Machine-learning estimates for real and hypothetical materials (not calculations).

Formula & Space group & System & Theory & Remark & Result \\
\hline
amorphous 43.9La2O3-18.7Y2O3-24.4HfO2-13ZrO2 (mol%) & - & - & ML-r2SCAN+rVV10 & a learned potential made the glass & ρ 6.40 g cm⁻³ \\
F4 Pt1 & No. 43 & point defect H_{i} & ML-r2SCAN with HSE06 band edges & further charges may be stable & ε(+1/0) − Ev 1.66 eV \\
amorphous Se66Sc34 oxynitride with 21% N & - & - & ML-r2SCAN & a learned potential made the glass & predicted band gap including tail states 2.61 eV \\
interface of Si with AlxGa1−xAs (x = 0.0625) (substrate: GaAs(110)) & - & - & ML-HSE06 + spin-orbit coupling & this method failed a lab check & valence band step from Al0.0625Ga0.9375As to Si -0.03 eV \\
amorphous Al47Y42Hf11 oxide & - & - & ML-r2SCAN+rVV10 & a learned potential made the glass & ρ 4.91 g cm⁻³ \\
Ca1 Na1 O4 P1 & No. 9 & - & ML-r2SCAN & - & electron effective mass m* 0.53 m0 \\
MoWO4 & I41md & Mo and W on each other's sites, charge: 0 & ML-r2SCAN+U & - & formation energy of a pair of neighbouring anti-site defects -0.06 eV \\
Ag1 Ba2 O1 P1 Sr1 Te1 & No. 44 & - & ML-GW (G0W0@r2SCAN) & - & predicted bandgap energy 1.80 eV \\
SrThO3 & Pnma & Th migration by the vacancy mechanism, charge: 2, path: the easiest & ML-HSE06 on a learned potential's paths & - & E_mig 2.88 eV \\
Cu2O6In & C2/m & - & ML-r2SCAN & - & predicted bandgap energy 0.00 eV \\
amorphous Zn64Sb16In11Ge9 oxide & - & - & ML-r2SCAN & a learned potential made the glass & ε(0) 13.6 \\
amorphous 58.4SnO2-33.5TeO2-8.1Nb2O5 (mol%) & - & - & ML-r2SCAN & a learned potential made the glass & ε(0) 16.9 \\
Ba1 Ca4 Ru8 Si8 Sr1 & No. 99 & - & ML-r2SCAN & - & formation enthalpy -0.70 eV per atom \\
Ag2 Cd1 O1 S3 Sn1 & No. 8 & (010) face, from the bulk band edges & ML-r2SCAN & - & ionization potential 6.05 eV \\
Cs3 K3 Na2 Te4 & No. 12 & (101) face & ML-r2SCAN+rVV10 & - & γ_surf 0.28 J/m² \\
Ag4 Au1 La1 & No. 187 & (11-21) face & ML-PBEsol & - & γ_surf 1.04 J/m² \\
Zn(0001)/Si-terminated Ti3SiC2(0001) interface & - & - & ML-r2SCAN+rVV10 & this method failed a lab check & separation work 1.71 J/m² \\
amorphous Ga17As4Te72Se7 & - & - & ML-HSE06 & a learned potential made the glass & predicted bandgap without tail states 1.29 eV \\
Ba5 Ge3 O11 & No. 148 & - & ML-r2SCANh & - & low-frequency dielectric constant 16.0 \\
C3 N7 Sr1 Y1 Zr8 & No. 10 & - & ML-r2SCAN & - & bulk modulus K 217 GPa \\
amorphous Zn41Sb32Hf27 oxide & - & - & ML-r2SCAN+rVV10 & a learned potential made the glass & ρ 6.94 g cm⁻³ \\
amorphous 38.1Ta2O5-20.6La2O3-41.3HfO2 (mol%) & - & - & ML-r2SCAN+rVV10 & a learned potential made the glass & formation energy per atom -3.43 eV per atom \\
Li6 Mg1 Pd12 & No. 148 & (01-12) face & ML-r2SCAN+rVV10 & - & work function 4.18 eV \\
P1 Sb1 Si1 Zn1 & No. 9 & - & ML-r2SCAN & without LO-TO splitting & highest optical phonon frequency at Γ 451 1/cm \\